Estimated by a model fitted to DFT

* NiGe(101) [Pnma] on a PbI2(0001) [P6_3mc] [4H polytype] substrate: surrogate r2SCAN+rVV10 (remark: this method failed a lab check: work of separation) interfacial work of separation 0.64 J m-2
* ZrRu(100) [Pm-3m] on a WTe2(001) [Pmn2_1] substrate: surrogate r2SCAN+rVV10 interfacial work of separation 1.84 J m-2
* ZrSi(010) [Cmcm] on a CdP2(100) [Pna2_1] substrate: surrogate r2SCAN+rVV10 (remark: this method failed a lab check: work of separation) interfacial work of separation 1.15 J m-2
* YSi2(10-11) [P6/mmm] on a Cd(0001) [P6_3/mmc] substrate: surrogate r2SCAN+rVV10 interfacial work of separation 1.05 J m-2
* V3B2(100) [P4/mbm] on a ZnGa2O4(100) [Fd-3m] substrate: surrogate r2SCAN+rVV10 (remark: this method failed a lab check: work of separation) interfacial work of separation 4.11 J m-2
* Cd(0001) [P6_3/mmc] on a SrHg(110) [Pm-3m] substrate: surrogate r2SCAN+rVV10 interfacial work of separation 1.28 J m-2
* P42/mnm MnO2(100) on P2/c ScTaO4(110): surrogate r2SCAN+rVV10 interfacial work of separation 1.46 J m-2
* Sb2Te(0001) [P-3m1] on a LiZn(111) [Fd-3m] substrate: surrogate r2SCAN+rVV10 interfacial work of separation 1.02 J m-2
* Mg(10-10) [P6_3/mmc] on a V3S(101) [I-42m] substrate: surrogate r2SCAN+rVV10 interfacial work of separation 2.07 J m-2
* Ir3Si4(100) [Pnma] on a Ta2B(101) [I4/mcm] substrate: surrogate r2SCAN+rVV10 interfacial work of separation 4.92 J m-2
* R-3m Sb(01-15) on Im-3m Fe(100): surrogate r2SCAN+rVV10 interfacial work of separation 2.6 J m-2
* Ni3Sn4(001) [C2/m] on a Ni3P(100) [I-4] substrate: surrogate r2SCAN+rVV10 interfacial work of separation 2.8 J m-2
* Al(110) [Fm-3m] on a NiSi(011) [Pnma] substrate: surrogate r2SCAN+rVV10 interfacial work of separation 2.38 J m-2
* ZrB2(11-20) [P6/mmm] on a LaAlO3(01-12) [R-3c] substrate: surrogate r2SCAN+rVV10 (remark: this method failed a lab check: work of separation) interfacial work of separation 2.47 J m-2
* Sr3Ti2O7(001) [I4/mmm] on a Tm2O2S(0001) [P-3m1] substrate: surrogate r2SCAN+rVV10 interfacial work of separation 0.84 J m-2
* HgIn(10-14) [R-3m] on a CaAgAs(0001) [P-62m] substrate: surrogate r2SCAN+rVV10 (remark: this method failed a lab check: work of separation) interfacial work of separation 1.2 J m-2
* Hf3Ge2(110) [P4/mbm] on a NbB2(10-11) [P6/mmm] substrate: surrogate r2SCAN+rVV10 interfacial work of separation 3.34 J m-2
* P21 Te2O5(001) on C2/c Nb2O5(100): surrogate r2SCAN+rVV10 interfacial work of separation 1.08 J m-2
* Pm-3m LaPd3(111) on F-43m BeSe(110): surrogate r2SCAN+rVV10 (remark: this method failed a lab check: work of separation) interfacial work of separation 1.1 J m-2
* Ni(100) [Fm-3m] on a V2MoO8(010) [Cmm2] substrate: surrogate r2SCAN+rVV10 (remark: this method failed a lab check: work of separation) interfacial work of separation 2.26 J m-2
* ZrTe2(0001) [P-3m1] on a MgAu(111) [Pm-3m] substrate: surrogate r2SCAN+rVV10 interfacial work of separation 0.87 J m-2
* Fe3O4(110) [Fd-3m] on an Ag(110) [Fm-3m] substrate: surrogate r2SCAN+rVV10 interfacial work of separation 1.26 J m-2
* Pm-3m HoTl(100) on I4/m Hf5Te4(100): surrogate r2SCAN+rVV10 interfacial work of separation 1.6 J m-2
* Pd4S(001) [P-42_1c] on a BaF2(111) [Fm-3m] substrate: surrogate r2SCAN+rVV10 (remark: this method failed a lab check: work of separation) interfacial work of separation 0.69 J m-2
* Pt2Si(100) [I4/mmm] on a ScAl3(100) [Pm-3m] substrate: surrogate r2SCAN+rVV10 interfacial work of separation 3.49 J m-2
* Au(111) [Fm-3m] on a Ba2NF(0001) [R-3m] substrate: surrogate r2SCAN+rVV10 (remark: this method failed a lab check: work of separation) interfacial work of separation 0.89 J m-2
* Cu15Si4(100) [I-43d] on a TiTc(100) [Pm-3m] substrate: surrogate r2SCAN+rVV10 interfacial work of separation 4 J m-2
* Fm-3m NdTe(100) on Fm-3m LuN(100): surrogate r2SCAN+rVV10 (remark: this method failed a lab check: work of separation) interfacial work of separation 0.69 J m-2
* Pnma MoGe2(100) on Cmcm TaB(010): surrogate r2SCAN+rVV10 interfacial work of separation 4.12 J m-2
* Tc(0001) [P6_3/mmc] on a Cu6Sn5(001) [C2/c] substrate: surrogate r2SCAN+rVV10 interfacial work of separation 3.07 J m-2
* Ag(100) [Fm-3m] on a ZrIr3(100) [Pm-3m] substrate: surrogate r2SCAN+rVV10 interfacial work of separation 3.76 J m-2
* Ta2GaC(0001) [P6_3/mmc] on a Nb2B3(010) [Cmcm] substrate: surrogate r2SCAN+rVV10 interfacial work of separation 4.68 J m-2